Note: every value here is a machine-learned estimate of the named method's result; none was calculated or measured. Some random noise has been added.

In the case of the 1NN complex of Ga occupying one Be site with a single Na atom replacing Be in wurtzite BeO (remark: all defects neutral), the defect-pair binding energy from surrogate HSE06 is 6.8 eV.
Estimated neutral-pair binding energy (positive when the pair is more stable than its separate neutral parts) for a complex of an adsorbed S atom and a single Cr atom replacing Mo at nearest-neighbour separation in monolayer MoS2 (surrogate HSE06): 1.0 eV.
The predicted neutral-pair binding energy for a defect pair in AlN (P63mc) with an interstitial Zr atom next to a single Re atom replacing Al, using surrogate HSE06, is about 2.4 eV.
Note on the nearest-neighbour pair of N at a site normally held by O and an interstitial H atom in HfO2 (Pca21) (remark: all defects neutral): defect-defect binding energy with surrogate HSE06 is about 4.3 eV.
The surrogate HSE06 prediction for the binding energy (cost of moving the two defects far apart, all species neutral) of the nearest-neighbour configuration of Br on the P sublattice and the Br_P substitutional defect in zinc-blende GaP is about -0.1 eV.
System: a defect pair in SiC (P63mc) with an extra Ta atom between lattice sites next to one Pd atom in place of a host Si atom; functional: surrogate HSE06; pair dissociation energy (energy needed to split the neutral pair into isolated neutral defects): about 5.2 eV.
In this work, the pairing energy (isolated neutral defects minus neutral pair, positive if bound) for the nearest-neighbour pair of F occupying one N site and a vacant B site in bulk hexagonal BN at the surrogate HSE06 level is about 8.60 eV.
What does surrogate HSE06 give for the pair stabilization energy (energy saved by combining two neutral defects into a neutral complex) of Cr occupying one Sn site immediately neighbouring Li at an interstitial site in litharge-type SnO? 0.7 eV.
Checked the surrogate HSE06 defect-defect binding energy for Na at an interstitial site adjacent to C occupying one O site in θ-Al2O3 (remark: all defects neutral) and got about 3.0 eV.
The surrogate HSE06 result for the neutral complex binding energy of the Mg_Cu substitutional defect adjacent to Al occupying one Cu site in cuprite Cu2O is 1.08 eV.
When the nearest-neighbour pair of a single Ta atom replacing Zr and a single Zn interstitial in ZrSiO4 is treated with surrogate HSE06, the binding energy (separated minus paired, all defects neutral) is about 0.04 eV.
Modelling the first-neighbour pair formed by the Na interstitial and an extra Nb atom between lattice sites in α-quartz SiO2 with surrogate HSE06, one finds that the binding energy (neutral pair relative to its separate neutral parts, positive if bound) is about 0.18 eV.
With the surrogate HSE06 functional, the binding energy (neutral pair relative to its separate neutral parts, positive if bound) for the Y-on-Si substitution and a single Ni atom replacing Si side by side in 3C-SiC works out to 1.0 eV.
If you need the defect-defect binding energy for a complex of the Fe-on-Hf substitution and interstitial Mn at nearest-neighbour separation in polar orthorhombic HfO2 (remark: all defects neutral), surrogate HSE06 gives 6.9 eV.
When P on the N sublattice in the first coordination shell of S at a site normally held by N in AlN is treated with surrogate HSE06, the neutral-pair binding energy (positive when the pair is more stable than its separate neutral parts) is 0.9 eV.
We report the surrogate HSE06 pair binding energy (energy of the isolated neutral defects minus that of the neutral pair) for N substituting for O as a nearest neighbour of the Sr-on-La substitution in LaAlO3 (R-3c) as about 0.2 eV.
If you need the binding energy (separated minus paired, all defects neutral) for one N atom in place of a host F atom as a nearest neighbour of the Ag_i defect in fluorite CaF2, surrogate HSE06 gives about 4.8 eV.
